Estimates, from a fitted model

compound | ML-estimated Debye temperature Θ_D [K]
AgCu4Tm | 274
Ta0.74V0.26 | 253
AuGe3 | 220
CeP12Zn4 | 396
Bi4Hf3Te3 | 172
K2Ta3 | 150
Fe2.774Mn0.146Si1.02Te2 (P63/mmc) | 233
Co3Ho2Te12 | 207